Estimates, from a fitted model

Columns: ML-estimated fundamental band gap [eV]; ML-estimated fusion temperature [K]; ML-estimated Debye temperature θ_D [K]
Ag2P2S6Sn, 2.23, 860, 200
Li0.4Zn0.6Ga0.8Ge1.2N3, 3.25, 1677, 590
Yb1.92Tb0.08CdS4, 2.43, 1717, 230
IMg5O25Sb6V, 3.47, 1480, 530
SrBiO2F, 3.44, 1396, 250
Ga1.99Ag0.01Se2.99, 2.17, 1276, 240
O0.5Cl0.5, 4.73, 157, 150
Al2As3Na3 (space group P21/m, monoclinic), 1.58, 1216, 270
BrMg2N, 3.70, 1557, 450
Ba3Ge5Sc6Se22, 1.47, 1300, 230
CsLaBaSe3, 3.08, 1539, 170
CdGaAsSe, 1.36, 1341, 250
CeKO6Te2 (space group Pnma, orthorhombic), 2.96, 1238, 270
KZnSn3SbSe9, 1.63, 904, 170
AgPbSbSe3, 0.76, 871, 160
Ag2PdSe2, 0.38, 986, 160